Surrogate-model predictions

Task: estimate the ML-estimated HSE06 result for interstitial H next to interstitial vanadium (V, which isn't a vacancy) in cubic BAs (space group F-43m) (remark: shallow levels aren't counted).
Answer: transition level above valence band (+1/0) 0.25 eV

Task: estimate the ML-estimated r2SCAN result for Cu_Si with a neighbouring V_Si with charge -2 in SiC (4H).
Answer: migration enthalpy 3.29 eV

Q: What does ML-predicted HSE06 give for Sc on Ga's site next to Te on N's site in wurtzite GaN?
A: The equilibrium binding energy at mid-gap is 0.1 eV.

Task: estimate the ML-estimated HSE06 result for interstitially diffusing Sb, q = +5 in ZrO2 (space group P42/nmc) (tetragonal).
Answer: hopping barrier for long-range diffusion 2.91 eV